Machine-learning estimates, not calculations

{"compound": "rhombohedral LAO", "system": "K-vacancy pair (K_{i}–V_{Al})", "method": "ML-predicted HSE", "pairing energy (energy cost of separating the pair) for Fermi energy at the valence band edge [eV]": 0.3}
{"compound": "monoclinic IGZO (InGaZnO4)", "space_group": "P2/m", "system": "As-Al pair (As_{Zn}–Al_{Ga}), long-range-ordered alloy", "method": "ML-estimated HSE", "pairing energy (energy cost of separating the pair) for neutral defects [eV]": 0.03}
{"compound": "monoclinic hafnia", "system": "Mn-vacancy pair (Mn_{i}–V_{O})", "method": "ML-estimated HSE", "pairing energy (energy cost of separating the pair) for neutral defects [eV]": 1.24}
{"compound": "hexagonal boron nitride", "system": "vacancy-N pair (V_{B}–N_{B})", "method": "ML-HSE", "pairing energy (energy cost of separating the pair) for neutral defects [eV]": 2.87}
{"compound": "beta-silicon nitride", "space_group": "P6_3/m", "system": "Sr-C pair (Sr_{Si}–C_{Si})", "method": "surrogate HSE", "pairing energy (energy cost of separating the pair) for Fermi energy at the valence band edge [eV]": 1.74}
{"compound": "molybdenite (molybdenum disulphide)", "space_group": "P6_3/mmc", "system": "O-Al pair (O_{S}–Al_{Mo})", "method": "ML-estimated HSE", "pairing energy (energy cost of separating the pair) for Al_{Mo} (q = -3) + O_{S} (q = 0) ⇌ (Al_{Mo}–O_{S}) (q = -3) [eV]": 0.26}
{"compound": "zincite (zinc(II) oxide)", "system": "H-P pair (H_{i}–P_{Zn})", "method": "surrogate HSE", "pairing energy (energy cost of separating the pair) for P_{Zn} (q = +1) + H_{i} (q = +1) ⇌ (P_{Zn}–H_{i}) (q = +2) [eV]": 0.13}
{"compound": "beta-gallium(III) oxide", "system": "Li-Cl pair (Li_{i}–Cl_{O})", "method": "surrogate HSE", "pairing energy (energy cost of separating the pair) for Fermi energy at the conduction band edge [eV]": -0.35}
{"compound": "zinc-blende GaAs", "space_group": "F-43m", "system": "Se on As's site next to Si on As's site", "method": "surrogate HSE", "pairing energy (energy cost of separating the pair) for Se_{As} (q = +1) + Si_{As} (q = -1) ⇌ (Se_{As}–Si_{As}) (q = 0) [eV]": 0.28}
{"compound": "zinc blende cadmium telluride", "system": "Fe-Cl pair (Fe_{i}–Cl_{i})", "method": "ML-estimated HSE", "pairing energy (energy cost of separating the pair) for Cl_{i} (q = -1) + Fe_{i} (q = 0) ⇌ (Cl_{i}–Fe_{i}) (q = -1) [eV]": 0.27}
{"compound": "tetragonal hafnium orthosilicate (HfSiO4)", "space_group": "I4_1/amd", "system": "Lu-Ba pair (Lu_{Si}–Ba_{Si})", "method": "estimated HSE", "pairing energy (energy cost of separating the pair) for neutral defects [eV]": 1.02}
{"compound": "α-gallium(III) nitride", "system": "Li-Nb pair (Li_{i}–Nb_{Ga})", "method": "estimated HSE", "pairing energy (energy cost of separating the pair) for Nb_{Ga} (q = 0) + Li_{i} (q = +1) ⇌ (Nb_{Ga}–Li_{i}) (q = +1) [eV]": 0.27}